Learned estimates of DFT results for materials that may not exist (not first-principles results).

With ML-DFT (r2SCAN), we obtain for Ni2RhZn2 (C2/m, No. 12) a bulk modulus of 181 GPa.
Calculations on SrCu2Si (Cmcm) with ML-DFT (r2SCAN) yield a shear modulus of 33.8 GPa.
With ML-DFT (r2SCAN), we obtain for a (100)-oriented W2P surface (P2_1/m, No. 11) a work function of 4.78 eV.
Calculations on MgTi3Te4 (Pm-3m, No. 221) with ML-r²SCAN+U yield a shear modulus of 35.3 GPa.
With ML-r²SCAN+rVV10, we obtain for amorphous Sb23Sn4Ti73 (remark: a learned potential made the glass) a Young's modulus of 102 GPa.
With ML-r²SCAN+rVV10, we obtain for bilayer Zr5P2Te4 (remark: this method failed a lab check) a work of separation of 0.381 J/m².
With ML-DFT (r2SCAN), we obtain for Ba7Zr16ZnO40 (P-1, No. 2) a formation energy of -3.53 eV/atom.
With ML-r²SCAN+rVV10, we obtain for a (111)-oriented CsLiAl3SbTe4 surface (Pmm2, No. 25) (from the bulk band edges) an ionization potential of 4.84 eV.
Calculations on the ZnSeTe (Te content 50%)/HgZnSe (Hg content 56.25%) heterojunction, coherently strained to (001)-oriented GaSb with ML-HSE06 + SOC (remark: this method failed a lab check) yield a hole barrier from the first layer into the second of 0.16 eV.
Calculations on SrLa3Ag5Se2N6 (R3, No. 146) with ML-DFT (r2SCAN) yield a static dielectric constant of 23.5.
Calculations on CsGaUO2(AsO4)2 (P-1, No. 2) with ML-DFT (r2SCAN) yield a bulk modulus of 28.9 GPa.
With ML-HSE06 + SOC, we obtain for the InGaAs (In content 56.25%)/InAlAs (In content 37.5%) heterojunction, coherently strained to (110)-oriented Zn0.0625Cd0.9375Se (remark: this method failed a lab check) an electron barrier from the first layer into the second of 0.64 eV.